ML-r2SCAN+rVV10 gives P63/mmc Ti(0001) on Pbcn Mo2C(111) (remark: this method failed a lab check) a work of separation of 5.1 J/m². ML-r2SCAN+rVV10 predicts that a bcc Li(110)/cubic SrTiO$_3$(100) junction (remark: this method failed a lab check) has a work of separation of 2.1 J/m². ML-r2SCAN with HSE06 band edges predicts that Ge incorporated on the Al sublattice in BeAlBS$_4$ in I$\bar{4}$ (remark: further charges may be stable) has a transition level above valence band (+1/0) of 2.5 eV. ML-r2SCAN predicts that Ti$_4$ZnNbN$_2$ in P$\bar{6}$m2 has a plasma frequency of 3.1 eV. ML-r2SCAN on a learned potential's paths gives diffusion of interstitial S in Cr$_3$Sr$_2$S$_2$ in R$\bar{3}$m (path: the easiest) a migration barrier of 1.0 eV. ML-r2SCAN with HSE06 band edges gives a Be-on-Si antisite in BaBe$_7$Zn$_7$CuSi$_{14}$As$_{29}$ in Pmmn (under the most favorable growth conditions for the defect) (remark: further charges may be stable) a formation energy with Fermi level in mid gap of 0.0 eV. ML-r2SCAN+rVV10 gives Er$_9$Tl$_3$CuTe$_8$ in Immm a plasma frequency of 2.5 eV. ML-r2SCAN+rVV10 gives KGaHf$_2$O$_6$ in Cmcm a predicted band gap of 4.5 eV. ML-r2SCAN+rVV10 predicts that InSnS glass (atomic ratio In:Sn:S = 53:6:41) (remark: a learned potential made the glass) has a formation energy of -0.4 eV/atom. ML-r2SCAN gives the (010) surface of PtGe$_3$P$_2$ in P1 a surface energy of 1.2 J/m2. ML-r2SCAN+U+rVV10 predicts that VNCl$_4$ in P$\bar{1}$ has a mean electron effective mass of 15 m_e. ML-HSE06 predicts that a native O interstitial in ringwoodite (dimagnesium silicate) (remark: further charges may be stable) has a transition level above valence band (+1/0) of 1.1 eV. ML-r2SCAN predicts that the (20-23) surface of CaZrCo4 in P63mc has a surface energy of 1.7 J/m2. ML-r2SCAN predicts that the (100) surface of SrCaBr$_2$Cl$_2$ in I$\bar{4}$ has an ionization energy of 7.3 eV. ML-r2SCAN+rVV10 gives a Pt(111)/Al-terminated AlB$_2$(0001) stack (remark: this method failed a lab check) a work of separation of 4.5 J/m². ML-r2SCAN predicts that LaPt$_5$ deposited on c-BN(001) has an interface energy of 3.7 J/m². ML-r2SCAN gives La–Al–Hf–Ti–O glass (15.8 at.% La, 10.6 at.% Al, 9.4 at.% Hf, 1.9 at.% Ti and 62.3 at.% O) (remark: a learned potential made the glass) a static dielectric constant of 19. ML-r2SCAN+rVV10 with HSE06 band edges gives hexagonal ZrNi$_3$(10$\bar{1}$0) on a cubic CdSe(110) substrate (remark: this method failed a lab check) an electron barrier of -0.2 eV. ML-RPBE predicts that the (100) surface of W3Rh4Ge in P4/mmm has an adsorption energy of O by RPBE of -1.1 eV. ML-r2SCAN with hybrid band edges predicts that a film of Ge$_{0.5}$Nb$_{0.5}$O$_{1.37}$N$_{0.59}$ on 4H-SiC (remark: a learned potential made the glass; this method failed a lab check) has an electron barrier of -0.2 eV. ML-r2SCAN gives a neutral C vacancy in B$_{44}$C$_3$ in P1 (C-rich limit) a formation energy of 1.9 eV. ML-r2SCAN+rVV10 predicts that AgCa$_2$AsSe$_4$ in I$\bar{4}$2m has a predicted band gap of 1.0 eV. ML-r2SCAN+rVV10 gives (N$_2$H$_5$)(BF$_4$) in C2/c a mean electron effective mass of 0.8 m_e. ML-HSE06 + SOC gives In$_{0.375}$Al$_{0.625}$As$_{0.5}$P$_{0.5}$/AlGaAs (93.75% Al) on a (001) GaAs substrate (remark: this method failed a lab check) an electron barrier from the first layer into the second of 0.0 eV. ML-r2SCAN+rVV10 gives Fm-3m LaN(100) on Pm-3m PrCd(100) (remark: this method failed a lab check) a work of separation of 1.5 J/m². ML-r2SCAN+rVV10 predicts that RbNa$_5$Bi$_2$ in Immm has a plasma frequency of 1.2 eV. ML-r2SCAN+rVV10 with HSE06 band edges gives Pm-3m PrMg(110) on R-3m Ca2AsI(0001) (remark: this method failed a lab check; 4f levels left out) an electron barrier of 0.6 eV. ML-PBEsol predicts that HfMg$_5$Al$_5$Pd$_3$ in R3m has a phonon-limited resistivity at 300 K of 20 μΩ cm. ML-HSE06 predicts that MgZr$_3$SiSe$_7$ in R3m has a predicted band gap of 0.0 eV. ML-r2SCAN predicts that Mg$_3$MoO$_6$ in R$\bar{3}$ has a bulk modulus of 144 GPa. ML-r2SCAN+rVV10 predicts that MgAsTe glass (atomic ratio Mg:As:Te = 31:15:54) (remark: a learned potential made the glass) has a density of 4.7 g/cm³. ML-r2SCAN gives holmium digermanate pyrogermanate a mean electron effective mass of 0.4 m_e.